Formula, Space group, Method, Interband contribution to ε2 at 3 eV
WMoFe2, R3m, ML-DFT-r2SCAN, 23.0
SrAu2Ge3, I4/mmm, ML-DFT-r2SCAN, 13.0
Sr₃IrNb₃, "Cmcm, #63", ML-DFT-r2SCAN, 11.0
Ca₂NiIrGa, "C2/m, #12", ML-DFT-r2SCAN, 10.5
Sc4Ni3Ga, R-3m, ML-DFT-r2SCAN, 12.4
CaMgPd₂As₂, "P6₃/mmc, #194", ML-DFT-r2SCAN, 8.8
Mg₅Rh₆Ge, "Immm, #71", ML-DFT-r2SCAN, 9.4
V₆RhAl, "Pm3̄, #200", ML-DFT-r2SCAN, 18.4
Hf₉MnCo₂Os₆, "Pc, #7", ML-DFT-r2SCAN, 20.0
GaYPd₂, "Amm2, #38", ML-DFT-r2SCAN, 10.0
Zr₆B₂CS₃, "C2/m, #12", ML-DFT-r2SCAN, 10.1
Mg₂ScNi₂, "P6̄2m, #189", ML-DFT-r2SCAN, 12.9
BaIrPd₉, "P6₃/mmc, #194", ML-DFT-r2SCAN, 11.6
ZrNi₂Au, "Pmmn, #59", ML-DFT-r2SCAN, 18.9
Ba₃Sr₂Be₇, "Cmmm, #65", ML-DFT-r2SCAN, 5.26
C₁₄H₁₆AuTe₆, "P1̄, #2", ML-r2SCAN+rVV10, 2.53
MgPd3, Cmc21, ML-DFT-r2SCAN, 10.5
MnGa₅Ag₂, "I4/mmm, #139", ML-DFT-r2SCAN, 14.9
AgCo₄Ta, "F4̄3m, #216", ML-DFT-r2SCAN, 18.3
Ca5Ir2Au, I4/mcm, ML-DFT-r2SCAN, 8.5
ZrMn₉AlGa₉, "Immm, #71", ML-DFT-r2SCAN, 15.4
MgRh4Ni2Al, P4/mmm, ML-DFT-r2SCAN, 13.1
ErFe₄Al, "P6/mmm, #191", ML-DFT-r2SCAN, 12.7
Ca2Pt6Cu, C2/m, ML-DFT-r2SCAN, 11.7